Estimated by a model fitted to DFT

Formula  Theory  Remark  W_sep [J m⁻²]
BaNb7O9(001) deposited on Ba2ZnAs2(010)  surrogate r²SCAN+rVV10  this method failed a lab check: work of separation  0.82